Estimates for ideal, clean interfaces

surrogate r2SCAN+rVV10 predicts that I4/mcm Zr2Ni(110) on Cmc21 MoP2(010) has a work per unit area to separate the interface into two free surfaces of 3.98 J m-2. surrogate r2SCAN+rVV10 gives F-43m YNiSb(110) on I-42d AgAlTe2(110) a work per unit area to separate the interface into two free surfaces of 1.56 J m-2. surrogate r2SCAN+rVV10 predicts that orthorhombic Sr₂SnS₄(010) covered by cubic ZrB₁₂(110) (remark: this method failed a lab check: work of separation) has a work per unit area to separate the interface into two free surfaces of 1.19 J m-2. surrogate r2SCAN+rVV10 predicts that CsCl-type TbMg(100) covered by rhombohedral SrSn₂As₂(0001) has a work per unit area to separate the interface into two free surfaces of 1.87 J m-2. surrogate r2SCAN+rVV10 predicts that BaSO₄(100) covered by TiAl(101) (remark: this method failed a lab check: a work of adhesion's change between two substrates) has a reversible work per unit area to separate the interface into two free surfaces of 0.85 J m-2. surrogate r2SCAN+rVV10 predicts that rhombohedral BaSiF₆(112̄0) covered by hexagonal Zr(101̄0) (remark: this method failed a lab check: work of separation) has a work per unit area to separate the interface into two free surfaces of 0.73 J m-2. surrogate r2SCAN+rVV10 gives cubic InAs(100) covered by inverse perovskite Ti₃AlN(100) (remark: this method failed a lab check: work of separation) a work per unit area to separate the interface into two free surfaces of 2.59 J m-2. surrogate r2SCAN+rVV10 gives cubic CdS(110) covered by L12 VRh₃(110) (remark: this method failed a lab check: work of separation) a work per unit area to separate the interface into two free surfaces of 2.04 J m-2. surrogate r2SCAN+rVV10 predicts that cubic SrTiO₃(110) covered by CsCl-type TiRe(111) (remark: this method failed a lab check: work of separation) has a work per unit area to separate the interface into two free surfaces of 2.15 J m-2. surrogate r2SCAN+rVV10 gives hexagonal La(0001) covered by orthorhombic FeAl₆(001) a work per unit area to separate the interface into two free surfaces of 2.58 J m-2. surrogate r2SCAN+rVV10 gives rhombohedral BaNiF₆(112̄0) covered by cubic Fe(110) (remark: this method failed a lab check: work of separation) a work per unit area to separate the interface into two free surfaces of 2.37 J m-2. surrogate r2SCAN+rVV10 gives P63/mmc Pt2Si3(0001) on P4/nmm LaOF(101) (remark: this method failed a lab check: work of separation) a work per unit area to separate the interface into two free surfaces of 1.52 J m-2.